Machine-learning estimates, not calculations

Within surrogate r2SCAN+rVV10, Pnma PtSi(101) on I4/mmm Mn2Au(001) is found to have a work of separation of 3.2 J/m².